Properties predicted by machine learning for materials that may not exist.

LaNi2SbP (Immm, No. 71) was studied in ML-r2SCAN, where its elastic shear modulus equals 56 GPa.

MgTlCoO4 (P1) was studied in ML-r²SCAN+U, where its elastic shear modulus equals 51 GPa.

Within ML-r2SCAN, Sc4ZrGa5 (P4/mmm, No. 123) is found to have an elastic shear modulus of 38.0 GPa.

Within ML-r2SCAN, Li10Al4Te3W6O34 (P-1, No. 2) is found to have an elastic shear modulus of 67 GPa.